crystal  space group  functional  remark  highest zone-center phonon frequency [cm⁻¹]
Ag2As2CsK3  No. 6  ML-DFT-r2SCAN  without LO-TO splitting  224
Ho2Cu(SO4)2(TiO3)2  P-1  ML-DFT-r2SCAN  without LO-TO splitting  1165
Se2SrTe  No. 15  ML-r2SCAN+rVV10  without LO-TO splitting  188
FeNaO6Se2  No. 33  ML-r2SCAN+U  without LO-TO splitting  865
AuO4Se  No. 2  ML-r2SCAN+rVV10  without LO-TO splitting  902
Dy2InIr2  No. 127  ML-DFT-r2SCAN  without LO-TO splitting  181
OsBeGe  I4mm  ML-DFT-r2SCAN  without LO-TO splitting  553
H2Na2O6SSe  No. 2  ML-DFT-r2SCAN  without LO-TO splitting  3566